{"compound": "Ca6GeB2Ir6Rh8Au4", "space_group": "P-6", "method": "ML-r2SCAN meta-GGA", "lightness in the CIE L*a*b* color space": 80}
{"compound": "Sc3CuLa2", "space_group": "Fmmm", "method": "ML-r2SCAN meta-GGA", "lightness in the CIE L*a*b* color space": 83}
{"compound": "Zn6TiNb", "space_group": "P4/mmm", "method": "ML-r2SCAN meta-GGA", "lightness in the CIE L*a*b* color space": 71}
{"compound": "PdSmP3", "space_group": "Cmmm", "method": "ML-r2SCAN meta-GGA", "lightness in the CIE L*a*b* color space": 72}
{"compound": "Y3CuGa3", "space_group": "C2/m", "method": "ML-r2SCAN meta-GGA", "lightness in the CIE L*a*b* color space": 74}
{"compound": "CeCu7Se2", "space_group": "I4/mmm", "method": "ML-r2SCAN meta-GGA", "lightness in the CIE L*a*b* color space": 73}
{"compound": "In2Ba8P", "space_group": "P-6c2", "method": "ML-r2SCAN meta-GGA", "lightness in the CIE L*a*b* color space": 72}
{"compound": "SrAg2GaS4", "space_group": "I222", "method": "ML-r2SCAN meta-GGA", "lightness in the CIE L*a*b* color space": 45}
{"compound": "YAu2Zn4Si", "space_group": "P4/nmm", "method": "ML-r2SCAN meta-GGA", "lightness in the CIE L*a*b* color space": 79}
{"compound": "Ta8Co16SbAu8C7", "space_group": "P4/mmm", "method": "ML-r2SCAN meta-GGA", "lightness in the CIE L*a*b* color space": 78}
{"compound": "GaAl2LaSi", "space_group": "P4/nmm", "method": "ML-r2SCAN meta-GGA", "lightness in the CIE L*a*b* color space": 81}
{"compound": "SrAu11Ga", "space_group": "C2/m", "method": "ML-r2SCAN meta-GGA", "lightness in the CIE L*a*b* color space": 84}